amorphous Fe73B13Nb14 was studied in ML-r2SCAN (remark: a learned potential made the glass), where its formation energy equals 0.08 eV/atom. Within ML-HSE06 + SOC, GaP/Al0.5Ga0.5P0.625Sb0.375 on GaAs(001) (remark: this method failed a lab check) is found to have an electron barrier from the first layer into the second of 0.16 eV. Within ML-r²SCAN+rVV10, a (210)-oriented surface of Ti3Ge (P42/n) is found to have a surface energy of 2.23 J/m². C9H11NO6Se (P-1) was studied in ML-r²SCAN+rVV10, where its energy of formation equals -0.41 eV per atom.